Compound  Theory  Remark  n-type Schottky barrier height [eV]
P63/mmc C(0001) on P63/m Sr3GaN3(0001)  ML-r2SCAN+rVV10 with HSE06 band edges  this method failed a lab check  0.84